# A fitted model's guesses for known or invented materials (not simulated directly)

Calculations on PtSc on amorphous ZrO2 with ML-r2SCAN (remark: a learned potential made the glass) yield an ideal work of separation with unrelaxed surfaces of 3.35 J m-2.
With ML-r2SCAN, we obtain for crystalline Nb3Au on amorphous Al2O3 with 2 O/nm² between them (remark: a learned potential made the glass) an ideal work of separation with unrelaxed surfaces of 2.55 J m-2.
Calculations on crystalline MgTiC2 in contact with Al2O3 with ML-r2SCAN (remark: a learned potential made the glass) yield an ideal work of separation with unrelaxed surfaces of 2.89 J m-2.
With ML-r2SCAN, we obtain for Mg3Sn on amorphous SiO2 (remark: a learned potential made the glass) an ideal work of separation with unrelaxed surfaces of 0.97 J m-2.
Calculations on Sr3Ru in contact with HfSiO4, interfacial oxygen 4.5 nm⁻² with ML-r2SCAN (remark: a learned potential made the glass) yield an ideal work of separation with unrelaxed surfaces of 2.30 J m-2.
Calculations on crystalline Pt3Ru on amorphous ZrO2 with ML-r2SCAN (remark: a learned potential made the glass) yield an ideal work of separation with unrelaxed surfaces of 1.55 J m-2.
With ML-r2SCAN, we obtain for Al3Ga in contact with SiO2 (remark: a learned potential made the glass) an ideal work of separation with unrelaxed surfaces of 0.77 J m-2.
With ML-r2SCAN, we obtain for crystalline CuIr in contact with Al2O3, interfacial oxygen 7 nm⁻² (remark: a learned potential made the glass) an ideal work of separation with unrelaxed surfaces of 1.59 J m-2.